Surrogate-model predictions

Calculations on the Sb$_{2}$Te(0001)/RbNdO$_{2}$(0001) interface with ML-predicted r²SCAN+rVV10 (remark: this method failed a lab check: work of separation) yield an ideal work of separation (W$_{sep}$) of 0.3 J m-2.